Cu2HgSiTe4 (space group P-1, #2) by ML-r2SCAN+rVV10 and r2SCAN => strongest infrared line 340 cm-1
BaSrSnO4 (space group Imm2) by ML-r²SCAN => strongest infrared line 336 cm-1
TiNbVO6 (space group Pc, #7) by ML-r²SCAN => strongest infrared line 262 cm-1
Tl2TiF6 (space group P42/mnm, #136) by ML-r²SCAN => strongest infrared line 526 cm-1
Mg4Cd8Po9Se3 (space group R3m, #160) by ML-r2SCAN+rVV10 and r2SCAN => strongest infrared line 220 cm-1
LiB(AsO4)(OH) (space group Amm2, #38) by ML-r2SCAN+U and HSE06 => strongest infrared line 1580 cm-1
BiNaTe2 (space group P-421m) by ML-r2SCAN+rVV10 and r2SCAN => strongest infrared line 70 cm-1
BeNi4O5 (space group C2/m, #12) by ML-r2SCAN+U and HSE06 => strongest infrared line 542 cm-1
Ba8Y4CuW3O24 (space group I4/mmm, #139) by ML-r2SCAN+U and HSE06 => strongest infrared line 363 cm-1
Th3MnClO6F2 (space group P63/m, #176) by ML-r2SCAN+U and HSE06 => strongest infrared line 278 cm-1
MgK2TeSe3 (space group P1, #1) by ML-r2SCAN+rVV10 and PBEsol+U => strongest infrared line 268 cm-1
AsS2 (space group C2) by ML-r2SCAN+rVV10 and r2SCAN => strongest infrared line 278 cm-1
Gd3(BO3)Se3 (space group P-1, #2) by ML-r2SCAN and PBEsol => strongest infrared line 1274 cm-1
Co2(CN2)3 (space group R-3c, #167) by ML-r2SCAN and HSE06 => strongest infrared line 2379 cm-1
CsH (space group Fm-3m) by ML-r²SCAN => strongest infrared line 312 cm-1
NaSi3Br8 (space group Pmn21, #31) by ML-r2SCAN+rVV10 and r2SCAN => strongest infrared line 368 cm-1